Machine-learning estimates, not calculations

We ran ML-estimated r2SCAN on diffusing Ru interstitials carrying total charge 0 in BAs (F-43m) (zinc-blende) and found that its activation energy for migration is 1.5 eV.
We ran ML-predicted HSE06 on P in place of one Si atom next to a Co atom at an interstitial site in silicon and found that its binding energy at E_F = mid-gap is -0.53 eV.
When the Si_i defect next to a single Co atom replacing C in 4H-SiC (P63mc) is calculated with ML-predicted HSE06, the binding energy (positive if they attract) (Co_C(+1) + Si_i(+2) → Co_C–Si_i(+3)) is 0.71 eV.
We ran ML-HSE06 on a nearest-neighbor pair of the Ga vacancy and an As_O substitution in InGaZnO4 (P2/m) (an ordered alloy) (remark: shallow levels aren't counted) and found that its transition level above valence band (+4/+2) is 1.3 eV.
We ran ML-HSE06 on a nearest-neighbor pair of a Co atom at an interstitial site and substitutional Mo on the Hf sublattice in ferroelectric orthorhombic HfO2 (remark: shallow levels aren't counted) and found that its thermodynamic +2/+1 level above the valence band is 2.96 eV.
We ran ML-HSE06 on Al at a site normally held by Sc next to Cl at an interstitial site in cubic Sc2O3 and found that its binding energy when E_F lies at the conduction band's bottom is 0.56 eV.
When the Te_O substitutional defect and As on the O sublattice on neighbouring sites in monoclinic Ga2O3 is calculated with ML-estimated HSE06, the binding energy (attraction positive) for As_O(+3) + Te_O(0) → As_O–Te_O(+3) is 0.95 eV.
When Be occupying one Sn site next to a single Nb atom replacing Sn in alpha-SnO is calculated with ML-predicted HSE06, the Fermi-level-dependent binding energy at the valence band's top is 0.15 eV.
When the nearest-neighbour pair of one Ca atom in place of a host B atom and a single C atom replacing B in cubic BN is calculated with ML-HSE06, the binding energy associated with C_B(-1) + Ca_B(-1) → C_B–Ca_B(-2) is 0.51 eV.
When the 1NN complex of Ni occupying one Mo site with an extra Co atom between lattice sites in 2H-MoS2 is calculated with ML-HSE06 (remark: shallow levels aren't counted), the transition level for +1/0 relative to the VBM is 0.04 eV.
When Zn substituting Nb and migrating via a Nb vacancy in bcc Nb is calculated with ML-estimated r2SCAN, the diffusion barrier is 0.97 eV.
We ran estimated HSE06 on the Ge_Al-N_O complex in rhombohedral LaAlO3 and found that its binding energy (positive if they attract) (Ge_Al(+1) + N_O(+3) → Ge_Al–N_O(+4)) is -0.48 eV.